Estimates, from a fitted model

For each compound: ML-estimated band gap [eV]; ML-estimated bulk modulus [gigapascals]; ML-estimated Debye temperature [K]
RuSe$_{0.88}$S$_{1.12}$ is 1.2 170 462
monoclinic MgI$_{1.95}$Br$_{0.05}$O$_6$ [P2$_1$, no. 4] is 4.2 24.4 257
N$_{0.8}$O$_{0.2}$ is 4.9 5.4 166
Li$_2$CdSe$_2$ is 2.4 41.2 264
KGdZnS$_3$ is 3.6 36.3 246
La$_2$Ge$_2$S$_7$ is 2.7 46.1 266
K$_2$Zn$_3$S$_{3.8}$Se$_{0.2}$ is 3.5 35.9 270
Y$_{0.25}$Er$_{0.75}$Br$_3$ is 5.0 17.8 143
GaAs$_{0.99}$N$_{0.01}$ is 1.3 74 343
K8MnTeSe4 is 2.3 21.1 186
Ru$_{0.2}$Nb$_{1.8}$O$_5$ is 2.4 148 469
Ca3ScRhO6 is 2.8 143 529
AsCa$_3$ClSe$_4$ is 2.3 37.5 239
Ba$_2$CaTe$_{0.7}$Se$_{0.3}$O$_6$ is 3.9 121 436
RbCd$_{0.4}$Mg$_{0.6}$CO$_3$F is 5.8 62 367
Ca$_4$SeF$_6$ is 5.6 72 426
Mo0.04W0.96O3 is 2.7 108 394
Na$_{0.95}$Li$_{0.05}$SnP is 1.0 33.0 271
BiCuVO5 is 1.8 60 319
ZnIn$_2$SnAs$_4$ is 0.49 59 259
SrGdCuTeSe$_3$ is 1.2 45.4 202
Ag$_2$ZnGeSe$_4$ is 1.6 51 197
Ca$_{0.7}$Mg$_{0.3}$Br$_2$ is 6.2 19.9 178
Rb$_3$NiH$_9$C$_6$S$_{10}$ is 2.8 14.1 215